ML estimates for possibly hypothetical materials

According to ML-r2SCAN+rVV10 with HSE06 band edges, P63/mmc TaS2(0001) on P63/mmc LiNbO2(0001) (remark: this method failed a lab check) has an n-type SBH of 2.18 eV.

At the ML-r2SCAN+rVV10 with HSE06 band edges level, a film of Fd-3m YIr2(100) on I4/mmm Bi2O2Se(103) (remark: this method failed a lab check) shows an n-type SBH of -0.36 eV.

At the ML-r2SCAN+rVV10 with HSE06 band edges level, a film of P63/mmc Os(10-10) on Pnma LaGaO3(100) (remark: this method failed a lab check) shows an n-type SBH of 2.15 eV.

According to ML-r2SCAN+rVV10 with HSE06 band edges, I4/mcm Cr5B3(001) on P63/mmc WSe2(0001), fit 2 (remark: this method failed a lab check) has an n-type SBH of 0.60 eV.